# Properties predicted by machine learning for known or invented materials

ML-HSE06 + spin-orbit coupling run on Al0.1875Ga0.8125As/In0.1875Ga0.8125As0.875P0.125 on GaAs(001) (remark: this method failed a lab check) finished: valence band offset of Al0.1875Ga0.8125As with respect to In0.1875Ga0.8125As0.875P0.125 = -0.12 eV
ML-HSE06 + spin-orbit coupling run on AlGaAs (Al content 6.25%)/MgS interface on Al0.1875Ga0.8125P(001) (remark: this method failed a lab check) finished: valence band offset of Al0.0625Ga0.9375As with respect to MgS = 2.54 eV
ML-HSE06 + spin-orbit coupling run on CdZnO (Cd content 25%)/In0.0625Al0.8125Ga0.125N interface on GaN(0001) (remark: this method failed a lab check) finished: valence band offset of Cd0.25Zn0.75O with respect to In0.0625Al0.8125Ga0.125N = 0.67 eV
ML-HSE06 + spin-orbit coupling run on InGaAs (In content 93.75%)/AlGaAs (Al content 12.5%) interface on InAs(001) (remark: this method failed a lab check) finished: valence band offset of In0.9375Ga0.0625As with respect to Al0.125Ga0.875As = -0.25 eV
ML-HSE06 + spin-orbit coupling run on InGaAs (In content 31.25%)/InGaAs (In content 62.5%) interface on Ge(110) (remark: this method failed a lab check) finished: valence band offset of In0.3125Ga0.6875As with respect to In0.625Ga0.375As = -0.11 eV
ML-HSE06 + spin-orbit coupling run on InAlP (In content 18.75%)/AlGaAs (Al content 81.25%) interface on AlP(110) (remark: this method failed a lab check) finished: valence band offset of In0.1875Al0.8125P with respect to Al0.8125Ga0.1875As = -0.64 eV
ML-HSE06 + spin-orbit coupling run on InGaAs (In content 25%)/InAlP (In content 50%) interface on GaAs0.6875P0.3125(110) (remark: this method failed a lab check) finished: valence band offset of In0.25Ga0.75As with respect to In0.5Al0.5P = 0.90 eV
ML-HSE06 + spin-orbit coupling run on In0.3125Ga0.6875As0.75Sb0.25/GaAs interface on GaAs(001) (remark: this method failed a lab check) finished: valence band offset of In0.3125Ga0.6875As0.75Sb0.25 with respect to GaAs = 0.52 eV
ML-HSE06 + spin-orbit coupling run on MgCdSe (Mg content 18.75%)/InAs interface on GaSb(110) (remark: this method failed a lab check) finished: valence band offset of Mg0.1875Cd0.8125Se with respect to InAs = -0.99 eV
ML-HSE06 + spin-orbit coupling run on Si0.6875Ge0.3125/Si0.09375Ge0.84375Sn0.0625 on Si0.75Ge0.25(110) (remark: this method failed a lab check) finished: valence band offset of Si0.6875Ge0.3125 with respect to Si0.09375Ge0.84375Sn0.0625 = -0.78 eV
ML-HSE06 + spin-orbit coupling run on In0.1875Ga0.8125N/Al0.1875Ga0.8125N on Al0.9375Ga0.0625N(0001) (remark: this method failed a lab check) finished: valence band offset of In0.1875Ga0.8125N with respect to Al0.1875Ga0.8125N = 0.44 eV
ML-HSE06 + spin-orbit coupling run on AlGaSb (Al content 31.25%)/CdMgS (Cd content 81.25%) interface on InP0.75Sb0.25(001) (remark: this method failed a lab check) finished: valence band offset of Al0.3125Ga0.6875Sb with respect to Cd0.8125Mg0.1875S = 1.95 eV
ML-HSE06 + spin-orbit coupling run on InAlP (In content 18.75%)/GaAsSb (Sb content 81.25%) interface on GaAs(001) (remark: this method failed a lab check) finished: valence band offset of In0.1875Al0.8125P with respect to GaAs0.1875Sb0.8125 = -1.80 eV
ML-HSE06 + spin-orbit coupling run on In0.1875Ga0.8125Sb/InAs0.125P0.875 on In0.875Al0.125As(001) (remark: this method failed a lab check) finished: valence band offset of In0.1875Ga0.8125Sb with respect to InAs0.125P0.875 = 1.00 eV
ML-HSE06 + spin-orbit coupling run on In0.375Ga0.625As0.8125Sb0.1875/In0.375Al0.1875Ga0.4375As0.6875P0.3125 on GaSb(001) (remark: this method failed a lab check) finished: valence band offset of In0.375Ga0.625As0.8125Sb0.1875 with respect to In0.375Al0.1875Ga0.4375As0.6875P0.3125 = 0.23 eV
ML-HSE06 + spin-orbit coupling run on AlGaP (Al content 37.5%)/In0.375Al0.0625Ga0.5625As0.125P0.875 interface on GaAs(001) (remark: this method failed a lab check) finished: valence band offset of Al0.375Ga0.625P with respect to In0.375Al0.0625Ga0.5625As0.125P0.875 = -0.09 eV
ML-HSE06 + spin-orbit coupling run on In0.5Ga0.5As0.0625Sb0.9375/In0.625Al0.3125Ga0.0625As0.75P0.25 on InP(001) (remark: this method failed a lab check) finished: valence band offset of In0.5Ga0.5As0.0625Sb0.9375 with respect to In0.625Al0.3125Ga0.0625As0.75P0.25 = 1.23 eV
ML-HSE06 + spin-orbit coupling run on GaAsSb (Sb content 56.25%)/ZnMgSe (Zn content 43.75%) interface on InP(001) (remark: this method failed a lab check) finished: valence band offset of GaAs0.4375Sb0.5625 with respect to Zn0.4375Mg0.5625Se = 1.85 eV
ML-HSE06 + spin-orbit coupling run on InGaAs (In content 43.75%)/Al0.25Ga0.75As0.625Sb0.375 interface on GaAs(001) (remark: this method failed a lab check) finished: valence band offset of In0.4375Ga0.5625As with respect to Al0.25Ga0.75As0.625Sb0.375 = -0.27 eV
ML-HSE06 + spin-orbit coupling run on In0.75Al0.25As/InP0.75Sb0.25 on GaSb(001) (remark: this method failed a lab check) finished: valence band offset of In0.75Al0.25As with respect to InP0.75Sb0.25 = -0.10 eV
ML-HSE06 + spin-orbit coupling run on Ge/SiGe (Ge content 59.375%) interface on InP(001) (remark: this method failed a lab check) finished: valence band offset of Ge with respect to Si0.40625Ge0.59375 = 0.23 eV
ML-HSE06 + spin-orbit coupling run on In0.9375Ga0.0625As0.0625P0.9375/Al0.5Ga0.5As0.3125Sb0.6875 interface on GaSb(110) (remark: this method failed a lab check) finished: valence band offset of In0.9375Ga0.0625As0.0625P0.9375 with respect to Al0.5Ga0.5As0.3125Sb0.6875 = -0.53 eV
ML-HSE06 + spin-orbit coupling run on ZnCdSe (Zn content 43.75%)/In0.5Ga0.5As0.875Sb0.125 interface on InP(001) (remark: this method failed a lab check) finished: valence band offset of Zn0.4375Cd0.5625Se with respect to In0.5Ga0.5As0.875Sb0.125 = -0.99 eV
ML-HSE06 + spin-orbit coupling run on InGaAs (In content 25%)/In0.25Ga0.75As0.8125Sb0.1875 interface on InAs(001) (remark: this method failed a lab check) finished: valence band offset of In0.25Ga0.75As with respect to In0.25Ga0.75As0.8125Sb0.1875 = -0.09 eV
ML-HSE06 + spin-orbit coupling run on CdSe/In0.1875Ga0.8125As0.5Sb0.5 interface on MgS0.3125Te0.6875(001) (remark: this method failed a lab check) finished: valence band offset of CdSe with respect to In0.1875Ga0.8125As0.5Sb0.5 = -1.24 eV
ML-HSE06 + spin-orbit coupling run on MgSSe (Se content 43.75%)/Hg0.125Zn0.875S0.25Se0.75 interface on ZnSe(001) (remark: this method failed a lab check) finished: valence band offset of MgS0.5625Se0.4375 with respect to Hg0.125Zn0.875S0.25Se0.75 = -1.07 eV
ML-HSE06 + spin-orbit coupling run on Si0.5Ge0.375Sn0.125/SiGe (Ge content 62.5%) interface on Ge(110) (remark: this method failed a lab check) finished: valence band offset of Si0.5Ge0.375Sn0.125 with respect to Si0.375Ge0.625 = 0.03 eV
ML-HSE06 + spin-orbit coupling run on GaAsP (P content 12.5%)/GaSb interface on GaAs(001) (remark: this method failed a lab check) finished: valence band offset of GaAs0.875P0.125 with respect to GaSb = -1.16 eV
ML-HSE06 + spin-orbit coupling run on In0.875Ga0.125As0.3125P0.6875/GaSb interface on InP(001) (remark: this method failed a lab check) finished: valence band offset of In0.875Ga0.125As0.3125P0.6875 with respect to GaSb = -1.08 eV
ML-HSE06 + spin-orbit coupling run on GaAsSb (Sb content 62.5%)/ZnTe interface on AlSb(001) (remark: this method failed a lab check) finished: valence band offset of GaAs0.375Sb0.625 with respect to ZnTe = 0.65 eV
ML-HSE06 + spin-orbit coupling run on AlGaSb (Al content 37.5%)/SiGe (Ge content 75%) interface on Si(110) (remark: this method failed a lab check) finished: valence band offset of Al0.375Ga0.625Sb with respect to Si0.25Ge0.75 = 0.60 eV
ML-HSE06 + spin-orbit coupling run on InGaAs (In content 12.5%)/InAlAs (In content 56.25%) interface on In0.75Ga0.25P(110) (remark: this method failed a lab check) finished: valence band offset of In0.125Ga0.875As with respect to In0.5625Al0.4375As = 0.13 eV